ML-r2SCAN shifted to the HSE06 gap predicts that SrFe2(TeO3)4 in P-1 has a direct absorption coefficient at 589 nm of 0 per μm.
ML-r2SCAN shifted to the HSE06 gap+SOC gives Cs₃ScZnSn₃As₂ in Cc, No. 9 a direct absorption coefficient at 589 nm of 24 per μm.
ML-r2SCAN+rVV10 shifted to the HSE06 gap predicts that Ba₄OBr₆ in P6₃mc, No. 186 has a direct absorption coefficient at 589 nm of 0 per μm.
ML-r2SCAN+rVV10 shifted to the HSE06 gap gives UGeP₂S₈ in P1, No. 1 a direct absorption coefficient at 589 nm of 0 per μm.
ML-r2SCAN shifted to the HSE06 gap predicts that Ba7V4CdO18 in I-4m2 has a direct absorption coefficient at 589 nm of 0 per μm.
ML-r2SCAN+rVV10 shifted to the HSE06 gap gives Tc₂O₄Cl₅ in P1̄, No. 2 a direct absorption coefficient at 589 nm of 0 per μm.
ML-r2SCAN shifted to the HSE06 gap predicts that AcOI in P4/nmm has a direct absorption coefficient at 589 nm of 0 per μm.
ML-r2SCAN shifted to the HSE06 gap gives RaCa₂MgGe₂O₈ in P1̄, No. 2 a direct absorption coefficient at 589 nm of 0 per μm.
ML-r2SCAN shifted to the HSE06 gap gives AlZrTaO₆ in P6₃22, No. 182 a direct absorption coefficient at 589 nm of 0 per μm.
ML-r2SCAN shifted to the HSE06 gap predicts that TaPO5 in P-4m2 has a direct absorption coefficient at 589 nm of 0 per μm.
ML-r2SCAN shifted to the HSE06 gap predicts that Ra₈LaPa₄Ga₃O₂₄ in P1̄, No. 2 has a direct absorption coefficient at 589 nm of 0 per μm.
ML-r2SCAN shifted to the HSE06 gap gives LiSrP₃O₉ in P1̄, No. 2 a direct absorption coefficient at 589 nm of 0 per μm.
ML-r2SCAN shifted to the HSE06 gap+SOC gives Li₂AlF₅ in Cmcm, No. 63 a direct absorption coefficient at 589 nm of 0 per μm.
ML-r2SCAN+U shifted to the HSE06 gap gives B8O9 in P-1 a direct absorption coefficient at 589 nm of 0 per μm.
ML-r2SCAN shifted to the HSE06 gap gives RbScTi₂O₆ in C2/c, No. 15 a direct absorption coefficient at 589 nm of 0 per μm.
ML-r2SCAN+rVV10 shifted to the HSE06 gap predicts that Na3LaCe2S6 in C2/m has a direct absorption coefficient at 589 nm of 0 per μm.
ML-r2SCAN+rVV10 shifted to the HSE06 gap predicts that C₁₁H₁₀N₂O₆ in P1̄, No. 2 has a direct absorption coefficient at 589 nm of 0 per μm.
ML-r2SCAN+rVV10 shifted to the HSE06 gap gives C₈H₂Cu₂O₆ in P1̄, No. 2 a direct absorption coefficient at 589 nm of 0 per μm.
ML-r2SCAN+U+rVV10 shifted to the HSE06 gap predicts that K₂CaNiF₆ in Fm3̄m, No. 225 has a direct absorption coefficient at 589 nm of 0 per μm.
ML-r2SCAN+rVV10 shifted to the HSE06 gap gives Rb₈TaCu₉Se₄O₇ in C2/m, No. 12 a direct absorption coefficient at 589 nm of 0 per μm.
ML-r2SCAN+U shifted to the HSE06 gap gives Ni₂(CrO₄)₃ in R3̄, No. 148 a direct absorption coefficient at 589 nm of 3 per μm.
ML-r2SCAN+rVV10 shifted to the HSE06 gap gives C₇H₁₉IN₂ in P2₁, No. 4 a direct absorption coefficient at 589 nm of 0 per μm.
ML-r2SCAN shifted to the HSE06 gap+SOC gives Na3LaBi2S6 in C2/m a direct absorption coefficient at 589 nm of 0 per μm.
ML-r2SCAN shifted to the HSE06 gap gives H2CaGeO4 in I-42m a direct absorption coefficient at 589 nm of 0 per μm.